ML-r2SCAN predicts that orthorhombic ZrNi2Cu3 (Imm2) has an unscreened plasma frequency of 3.68 eV.
ML-r2SCAN predicts that a (111) slab of triclinic Sb2AsPbSe3Br2 (P-1) has an ionization energy of 5.71 eV.
ML-r2SCAN gives Os3Y in contact with a-Al2O3 (remark: a learned potential made the glass) an ideal work of separation with unrelaxed surfaces of 2.52 J/m².
ML-r2SCAN gives CsSi2Sn2PbIO12 (P6322) an optical dielectric constant of 3.38.
ML-HSE06 predicts that a Li atom occupying a Zn lattice site in cubic ordered ZnTe0.125Se0.875 (F-43m) (remark: further charges may be stable) has a trap level E_t − E_v (0/-1) of 0.09 eV.
ML-r2SCAN gives the Al_Zn + Zn_Al antisite pair in orthorhombic ZnAlON (Pmc2_1) (charge: 0) a close anti-site pair energy of 0.83 eV.
ML-r2SCAN+rVV10 with HSE06 band edges gives a V2AlC(0001)/Dy2O3(110) stack (remark: this method failed a lab check; 4f levels left out) an n-type SBH of 1.19 eV.
ML-r2SCAN+rVV10 predicts that triclinic C8H12N2O3 (P-1) has a K_0 of 15.0 GPa.
ML-r2SCAN gives amorphous SiO2/HfO2 with an oxide layer of 50% P and 50% Po (remark: a learned potential made the glass; this method failed a lab check; the HfO2 is largely crystalline) a threshold-voltage change (ΔV_TH) of -1.020 V.
ML-HSE06 predicts that rhombohedral ScMo(PO4)3 (R-3) has an estimated E_gap of 2.95 eV.
ML-r2SCAN+rVV10 gives LaNi2(111) on ZnSe(110) (remark: this method failed a lab check) a work of separation per unit area of 1.71 J/m².
ML-RPBE predicts that the (011) surface of Pd3AuBi (P21/m) has a carbon adsorption energy calculated with the RPBE functional of 3.35 eV.
an ML model of a learned potential predicts that amorphous Sb55Y41Al4 oxynitride with 23% N has a mass density of 5.12 g cm⁻³.
ML-r2SCAN gives the (111) surface of Mn2IrPd (I4/mmm) a vacuum work function of 4.44 eV.
ML-r2SCAN predicts that Ni47W23Ir19P11 glass (remark: a learned potential made the glass) has a mass density of 14.38 g cm⁻³.
ML-r2SCAN+U predicts that orthorhombic Ni2CrO2(VO3) (Pbam) has an electron effective mass of 5.2 mₑ.
an ML model of a dielectric-dependent hybrid+SOC predicts that PbZr0.5Sn0.5O3/Ca0.5Pb0.5Zr0.5Hf0.5O3, strained to AgTaO3 (001) (remark: this method failed a lab check) has a hole barrier from PbZr0.5Sn0.5O3 into Ca0.5Pb0.5Zr0.5Hf0.5O3 of -0.49 eV.
ML-r2SCAN predicts that tetragonal Sr2Pt4Ag3Sb (P-4m2) has an unscreened plasma frequency of 3.62 eV.
ML-r2SCAN gives a (013) slab of orthorhombic SnTe3O8 (Immm) a surface energy per unit area of 0.45 J/m².
ML-r2SCAN+rVV10 gives AuSn(0001) on ZnTe(111)B (remark: this method failed a lab check) a work of separation per unit area of 1.01 J/m².
ML-r2SCAN gives Te73Si25Se2 glass (remark: a learned potential made the glass) a low-frequency dielectric constant of 14.0.
ML-r2SCAN gives tetragonal LaAg2Fe2 (P4/nmm) an estimated E_gap of 0.00 eV.
ML-r2SCAN with HSE06 band edges predicts that interstitial O in Ba3AlO3NH2 (Fmm2) (in the growth that favours it most) (remark: further charges may be stable) has a formation energy for E_F in the middle of the band gap of 1.79 eV.
ML-r2SCAN+rVV10 predicts that BaO/SiO2-doped HfO2 glass (13 mol% BaO and 4 mol% SiO2) (remark: a learned potential made the glass) has a formation energy E_f of -3.68 eV atom⁻¹.